Machine-learning estimates, not calculations

* film of Pm-3m Sc3InN(110) on F-43m AlAs(110): surrogate r²SCAN+rVV10 (remark: this method failed a lab check: work of separation) work of separation W_sep 1.62 J m⁻²